Estimates for ideal, clean interfaces

Task: estimate the surrogate r2SCAN+rVV10 result for L12 ScRh₃ (111) deposited on orthorhombic palladium tetrafluoride (100) (remark: this method failed a lab check: work of separation).
Answer: work of separation 4.9 J/m²

Q: What does surrogate r2SCAN+rVV10 give for orthorhombic perovskite-structured lanthanum scandate (001) covered by lanthanum (111) (remark: this method failed a lab check: a work of adhesion's change between two substrates)?
A: The work of separation is 1.4 J/m².

Q: What does surrogate r2SCAN+rVV10 give for CsCl-type NdHg (100) deposited on orthorhombic strontium carbonate (100) (remark: this method failed a lab check: work of separation)?
A: The work of separation is 1 J/m².

Q: What does surrogate r2SCAN+rVV10 give for rhombohedral Ba₂BiSbO₆ (112̄0) deposited on tetragonal AlInAs₂ (112) [zincblende (110)]?
A: The work of separation is 1.1 J/m².

Q: What does surrogate r2SCAN+rVV10 give for cubic dysprosium dihydride (111) deposited on cubic K₂Pt (111) (remark: this method failed a lab check: work of separation)?
A: The work of separation is 0.7 J/m².

Q: What does surrogate r2SCAN+rVV10 give for Pm-3m Pd3Sn(100) on P-3m1 Ni2In3(01-11)?
A: The work of separation is 2.9 J/m².

Q: What does surrogate r2SCAN+rVV10 give for hexagonal chromium aluminum carbide (101̄0) deposited on cubic lithium chloride (100) (remark: this method failed a lab check: work of separation)?
A: The work of separation is 0.2 J/m².

Q: What does surrogate r2SCAN+rVV10 give for bismite-structured bismuth oxide (010) covered by lead (001) (remark: this method failed a lab check: a work of adhesion's change between two substrates)?
A: The work of separation is 0.4 J/m².

Q: What does surrogate r2SCAN+rVV10 give for rhombohedral LiPb (112̄0) deposited on cubic lutetium oxide (110) (remark: this method failed a lab check: work of separation)?
A: The work of separation is 1.4 J/m².

Q: What does surrogate r2SCAN+rVV10 give for zinc-blende beryllium telluride (110) deposited on tetragonal lead titanate (210)?
A: The work of separation is 0.8 J/m².

Task: estimate the surrogate r2SCAN+rVV10 result for tetragonal Ta₃B₂ (100) deposited on orthorhombic Pt₂Ge₃ (100).
Answer: work of separation 5.7 J/m²

Q: What does surrogate r2SCAN+rVV10 give for cubic SrPd₂ (111) deposited on β-Zr₂N₂S (0001) (remark: this method failed a lab check: work of separation)?
A: The work of separation is 1.6 J/m².

Task: estimate the surrogate r2SCAN+rVV10 result for cubic ruthenium aluminide (110) deposited on hexagonal LaCu₂ (0001).
Answer: work of separation 3.3 J/m²

Task: estimate the surrogate r2SCAN+rVV10 result for Im-3m Fe(110) on Pm-3m Sr3SnO(110).
Answer: work of separation 1.4 J/m²

Task: estimate the surrogate r2SCAN+rVV10 result for silica (111) (α-cristobalite type) covered by AgMg (110) (remark: this method failed a lab check: a work of adhesion's change between two substrates).
Answer: work of separation 0.9 J/m²

Task: estimate the surrogate r2SCAN+rVV10 result for WC-type molybdenum phosphide (0001) deposited on hexagonal ruthenium (0001).
Answer: work of separation 5.6 J/m²